Machine-learning estimates, not calculations

P4$_2$/mnm TaO$_2$ (110)/I4/mmm NbPd$_3$ (101) interface by surrogate r2SCAN+rVV10 => interfacial work of separation 2.98 J m⁻²
Pm$\bar{3}$m ErMg (110)/Cmcm Pd$_3$Te$_2$ (010) interface by surrogate r2SCAN+rVV10 => interfacial work of separation 2.99 J m⁻²
I4/mcm CoSn$_2$ (110)/Cmce Ba$_2$PdF$_6$ (100) interface by surrogate r2SCAN+rVV10 (remark: this method failed a lab check: work of separation) => interfacial work of separation 0.65 J m⁻²
P2$_1$/m TaSe$_3$ (10$\bar{1}$)/Im$\bar{3}$m Nb (110) interface by surrogate r2SCAN+rVV10 => interfacial work of separation 2.48 J m⁻²
Pnma SrNbO$_3$ (010)/R$\bar{3}$m RbTmO$_2$ (0001) interface by surrogate r2SCAN+rVV10 (remark: this method failed a lab check: work of separation) => interfacial work of separation 0.32 J m⁻²
Pbcn Mo$_2$C (101)/R$\bar{3}$m KErS$_2$ (0001) interface by surrogate r2SCAN+rVV10 (remark: this method failed a lab check: work of separation) => interfacial work of separation 0.57 J m⁻²
P6$_3$mc InN (0001)A/R$\bar{3}$m RbHoSe$_2$ (0001) interface by surrogate r2SCAN+rVV10 => interfacial work of separation 0.37 J m⁻²
R32 Ni$_3$S$_2$ (01$\bar{1}$2)/Fd$\bar{3}$m LaRh$_2$ (100) interface by surrogate r2SCAN+rVV10 => interfacial work of separation 2.97 J m⁻²